- HfO2–SiO2–GeO2 glass (71 mol% HfO2, 24 mol% SiO2, 5 mol% GeO2): ML-r²SCAN+rVV10 (remark: a learned potential made the glass) mass density 7.4 g/cm3